These calculated values have been blurred a little, so none is exact

monoclinic hafnium(IV) oxide [P21/c, monoclinic], Mg–In defect pair (Mg_Hf–In_Hf)
functional: approximate HSE06
transition level above valence band (-1/-3): 1.98 eV

4H-SiC [P63mc], N on C's site next to S on C's site
functional: approximate HSE06
remark: at or just beyond a band edge in HSE06
transition level above valence band (0/-1): 3.22 eV

alpha-quartz silicon(IV) oxide, Zr–Hf defect pair (Zr_Si–Hf_Si)
functional: approximate HSE06
transition level above valence band (+1/0): 1.3 eV

periclase (magnesium monoxide), vacancy–Na defect pair (V_O–Na_Mg)
functional: approximate HSE06
transition level above valence band (+1/0): 3.07 eV

wurtzite GaN [P63mc], Al on Ga's site next to Li on Ga's site
functional: approximate HSE06
transition level above valence band (-1/-2): 1.03 eV

wurtzite zinc monoxide, N–N defect pair (N_O–N_O)
functional: approximate HSE06
transition level above valence band (-1/-2): 2.45 eV

ordered Hf0.5Zr0.5O2 [Pc, monoclinic], Si–Al defect pair (Si_Hf–Al_Zr), an ordered alloy
functional: approximate HSE06
remark: some electrons of Al_Zr–Si_Hf(-2) may be the host's own
transition level above valence band (-1/-2): 4.79 eV

α-Al2O3 [R-3c], Cl on O's site next to Ga on Al's site
functional: approximate HSE06
transition level above valence band (+1/-1): 6.63 eV

beta-trisilicon tetranitride, Mg–C defect pair (Mg_Si–C_N)
functional: approximate HSE06
remark: C_N–Mg_Si can rearrange into a lower defect
transition level above valence band (+2/+1): 0.17 eV

β-Ga2O3 [C2/m], Ge on Ga's site next to S on O's site
functional: approximate HSE06
remark: Ge_Ga–S_O(+5) may not be converged; the host may rearrange around Ge_Ga–S_O(+5)
transition level above valence band (+5/+3): 0.73 eV

diamond (carbon), Sn–vacancy pair (V_C–Sn_C)
functional: approximate HSE06
transition level above valence band (-1/-2): 3.3 eV

monoclinic zirconium(IV) oxide [P21/c, monoclinic], H–F defect pair (H_i–F_i)
functional: approximate HSE06
remark: F_i–H_i can rearrange into a lower defect
transition level above valence band (+1/0): 0.9 eV

argutite (germanium(IV) oxide), N–N defect pair (N_O–N_O)
functional: approximate HSE06
transition level above valence band (+2/0): 1.5 eV